Formula; Symmetry; System; Functional; Antisite pair formation energy (nearby sites) [eV]
TaIn12Co3Rh; I4/mmm; paired Ta-on-Rh and Rh-on-Ta antisites, charge: 0; ML-r²SCAN; 0.83
IrSiO5; C2/c; paired Ir-on-Si and Si-on-Ir antisites, charge: 0; ML-r²SCAN; 2.35
V2Ni3Zn; P4/mmm; V and Zn on each other's sites, charge: 0; ML-r²SCAN; 0.32
Ni2Rh4Sn2P; I4/mmm; paired Ni-on-Rh and Rh-on-Ni antisites, charge: 0; ML-r²SCAN; 0.14
Au2Ru3In; P4/mmm; paired Au-on-In and In-on-Au antisites, charge: 0; ML-r²SCAN; -0.01
InNb4S8; F-43m; paired In-on-Nb and Nb-on-In antisites, charge: 0; ML-r²SCAN; 2.67
CuZn3S4; P-43m; paired Cu-on-Zn and Zn-on-Cu antisites, charge: 0; ML-r²SCAN; -0.01
Ba2PdGa3Al4; P-4m2; paired Pd-on-Ga and Ga-on-Pd antisites, charge: 0; ML-r²SCAN; -0.06
ScAlTiO5; Cc; paired Al-on-Ti and Ti-on-Al antisites, charge: 0; ML-r²SCAN; 0.41
Al2IrO5; P-3m1; paired Ir-on-O and O-on-Ir antisites, charge: 0; ML-r²SCAN; 6.47
Hf2Ni2InBi; I-42d; Ni and In on each other's sites, charge: 0; ML-r²SCAN; 3.65
Sc3Sn; Pm-3n; paired Sn-on-Sc and Sc-on-Sn antisites, charge: 0; ML-r²SCAN; 2.14
chalcopyrite AgGaTe2; -; paired Ag-on-Ga and Ga-on-Ag antisites, charge: 0; ML-r²SCAN; 1.13
SrNb2V2O11; R-3m; Nb and V on each other's sites, charge: 0; ML-r²SCAN; 1.64
Zr3RbN; Pm-3m; Rb and Zr on each other's sites, charge: 0; ML-r²SCAN; 3.56
Mg6Ir2Pd; P-3m1; paired Ir-on-Pd and Pd-on-Ir antisites, charge: 0; ML-r²SCAN; 0.09
AgCo2S4; Fd-3m; Ag and Co on each other's sites, charge: 0; ML-r²SCAN; 1.37
ScNb4VGe6B6; P-42m; paired B-on-V and V-on-B antisites, charge: 0; ML-r²SCAN; 4.36
NbV2W; I4mm; paired W-on-Nb and Nb-on-W antisites, charge: 0; ML-r²SCAN; -0.25
LaTiAs; P4/nmm; paired Ti-on-La and La-on-Ti antisites, charge: 0; ML-r²SCAN; 3.11
Cr2Fe4CuOs2O12; Fd-3m; Cr and Cu on each other's sites, charge: 0; ML-r²SCAN; 1.13
LaPt2TiAl; I-4m2; paired Al-on-Ti and Ti-on-Al antisites, charge: 0; ML-r²SCAN; 0.35
IrAs2; Pa-3; paired As-on-Ir and Ir-on-As antisites, charge: 0; ML-r²SCAN; 4.28
Ga2Pt; R-3m; paired Ga-on-Pt and Pt-on-Ga antisites, charge: 0; ML-r²SCAN+rVV10; 1.46